ML-r²SCAN predicts that Ba3Zn3(TeO6)(AsO4)2 (P321) (at 300 K) has a 90% thermal conductivity accumulation frequency of 135 cm⁻¹. ML-r²SCAN predicts that rhombohedral Ba6Y2W3O18 (R-3m, #166) (300 K) has a 90% thermal conductivity accumulation frequency of 277 cm⁻¹. ML-r²SCAN predicts that monoclinic AcC2IO6 (C2/c, #15) (300 K) has a 90% thermal conductivity accumulation frequency of 163 cm⁻¹. ML-r²SCAN predicts that monoclinic RaZrF6 (P21/c, #14) (300 K) has a 90% thermal conductivity accumulation frequency of 319 cm⁻¹. ML-r²SCAN+rVV10 gives triclinic Ga3Co3Si54As14 (P-1, #2) (300 K) a 90% thermal conductivity accumulation frequency of 173 cm⁻¹. ML-r²SCAN gives tetragonal TlAgPbF6 (P42nm, #102) (300 K) a 90% thermal conductivity accumulation frequency of 156 cm⁻¹. ML-r²SCAN gives monoclinic ScPO3 (C2/c, #15) (300 K) a 90% thermal conductivity accumulation frequency of 212 cm⁻¹. ML-r²SCAN predicts that orthorhombic CaYO(GaO3) (Pnma, #62) (300 K) has a 90% thermal conductivity accumulation frequency of 164 cm⁻¹. ML-r²SCAN+U gives Ra3Ga2O6 (P63/m) (at 300 K) a 90% thermal conductivity accumulation frequency of 159 cm⁻¹. ML-r²SCAN+rVV10 predicts that orthorhombic beryllium chloride (Ibam, #72) (300 K) has a 90% thermal conductivity accumulation frequency of 324 cm⁻¹. ML-r²SCAN predicts that rhombohedral thorium nitride fluoride (R-3m, #166) (300 K) has a 90% thermal conductivity accumulation frequency of 161 cm⁻¹. ML-r²SCAN+rVV10 gives monoclinic Hg2Br3F (C2/m, #12) (300 K) a 90% thermal conductivity accumulation frequency of 72.7 cm⁻¹. ML-r²SCAN predicts that monoclinic Lu2ScAlO6 (P21/c, #14) (300 K) has a 90% thermal conductivity accumulation frequency of 230 cm⁻¹. ML-r²SCAN gives MgN2 (C2/c) (at 300 K) a 90% thermal conductivity accumulation frequency of 257 cm⁻¹. ML-r²SCAN gives triclinic MgCuTe12As8N (P-1, #2) (300 K) a 90% thermal conductivity accumulation frequency of 86 cm⁻¹.